Surrogate-model predictions

Crystal; Space group; System; Theory; Remark; Result
HfO2; Pca21; As migration by the interstitial mechanism, polar orthorhombic, charge +1; ML-estimated HSE06 hybrid DFT; -; migration barrier 1.38 eV
hexagonal boron nitride; -; As dopant on a N site complexed with antisite N on the B sublattice; surrogate HSE06 hybrid DFT; -; binding energy (positive if they attract) (As_N(0) + N_B(0) → As_N–N_B(0)) 2.45 eV
cubic indium oxide; -; O vacancy defect complexed with a Cu interstitial defect; ML-HSE06 hybrid DFT; -; binding energy (positive if they attract) (Fermi level at the conduction band's bottom) 0.73 eV
zinc-blende gallium arsenide; -; Cl dopant on an As site complexed with a S dopant on an As site; ML-HSE06 hybrid DFT; -; binding energy (positive if they attract) (between neutral defects) 0.34 eV
rhombohedral Al2O3 (alumina); #167; Si–vacancy pair moving on the O sublattice, corundum, charge state -2; ML-HSE06 hybrid DFT; -; migration barrier 5.02 eV
tetragonal ZrSiO4 (zirconium silicate); #141; Re diffusing interstitially, zircon-type, charge state 0; ML-HSE06 hybrid DFT; -; migration barrier 1.13 eV
monoclinic ZrO2 (zirconia); #14; Y diffusing interstitially, monoclinic, charge state +3; ML-HSE06 hybrid DFT; -; migration barrier 2.18 eV
β-silicon nitride; #176; P dopant on a N site complexed with a Ta dopant on a Si site; ML-estimated HSE06 hybrid DFT; -; binding energy (positive if they attract) (Fermi level at the valence band's top) -0.53 eV
tetragonal rutile tin dioxide; -; Ba dopant on a Sn site complexed with an In dopant on a Sn site; ML-predicted HSE06 hybrid DFT; -; binding energy (positive if they attract) (Ba_Sn(-1) + In_Sn(-1) → Ba_Sn–In_Sn(-2)) 0.03 eV
cubic Cu2O (cuprous oxide); #224; Ru diffusing interstitially, cuprite, charge state +2; ML-predicted HSE06 hybrid DFT; -; migration barrier 1.22 eV
quartz-type germanium dioxide; -; F interstitial defect complexed with a N interstitial defect; estimated HSE06 hybrid DFT; shallow levels aren't counted; transition level below conduction band (+2/+1) 4.99 eV
cubic boron arsenide; #216; Ba dopant on a B site complexed with a F dopant on an As site; ML-predicted HSE06 hybrid DFT; shallow levels aren't counted; transition level below conduction band (+2/+1) 1.8 eV
c-silicon; -; Mg substitutional complexed with a vanadium interstitial defect; ML-HSE06 hybrid DFT; shallow levels aren't counted; transition level above valence band (0/-1) 1.12 eV
4H-silicon carbide; -; Ga dopant on a Si site complexed with a vanadium dopant on a Si site; ML-HSE06 hybrid DFT; shallow levels aren't counted; transition level above valence band (-1/-2) 2.56 eV
tetragonal TiO2 (titanium dioxide); #141; vanadium diffusing interstitially, anatase, charge state +2; ML-r2SCAN meta-GGA; -; migration barrier 1.06 eV
alpha-quartz silica; -; Be dopant on a Si site complexed with a Sn dopant on a Si site; surrogate HSE06 hybrid DFT; shallow levels aren't counted; transition level above valence band (+1/0) 0.2 eV
cubic GaP (gallium phosphide); #216; Pd diffusing interstitially, zinc-blende, charge state 0; ML-estimated r2SCAN meta-GGA; -; migration barrier 0.44 eV
Co; P63/mmc; Si migration by the vacancy mechanism, hcp, on Co's site, paired with a vacancy of Co; ML-estimated r2SCAN meta-GGA; -; migration barrier 0.8 eV
α-gallium nitride; -; Sc dopant on a Ga site complexed with a N interstitial; ML-estimated HSE06 hybrid DFT; -; binding energy (positive if they attract) (Sc_Ga(0) + N_i(-1) → Sc_Ga–N_i(-1)) 0.68 eV
cubic MgO (magnesium oxide); #225; Na dopant on a Mg site complexed with a Cl interstitial defect; estimated HSE06 hybrid DFT; shallow levels aren't counted; transition level above valence band (-1/-2) 4.67 eV
wurtzite zinc oxide; -; Fe dopant on a Zn site complexed with an O vacancy defect; surrogate HSE06 hybrid DFT; -; binding energy (positive if they attract) (between neutral defects) 0.15 eV
cubic GaSb (gallium antimonide); #216; Zr–vacancy pair moving on the Ga sublattice, zinc-blende, charge state 0; surrogate HSE06 hybrid DFT; -; migration barrier 1.88 eV
cubic C (carbon); #227; Ga substitutional complexed with a P substitutional; ML-HSE06 hybrid DFT; -; binding energy (positive if they attract) (between neutral defects) 3.58 eV
wurtzite beryllium oxide; -; Hf dopant on a Be site complexed with a Ti dopant on a Be site; ML-HSE06 hybrid DFT; shallow levels aren't counted; transition level below conduction band (0/-1) 1.32 eV
cubic ZnSe (zinc selenide); #216; Br diffusing interstitially, zinc-blende, charge state +1; ML-r2SCAN meta-GGA; -; migration barrier 0.76 eV
monoclinic gallium oxide; -; Cd dopant on a Ga site complexed with a La dopant on a Ga site; ML-HSE06 hybrid DFT; shallow levels aren't counted; transition level below conduction band (+1/0) 3.53 eV
orthorhombic Si2N2O (disilicon dinitride oxide); #36; C dopant on a N site complexed with a S dopant on an O site; ML-HSE06 hybrid DFT; shallow levels aren't counted; transition level above valence band (+1/0) 1.46 eV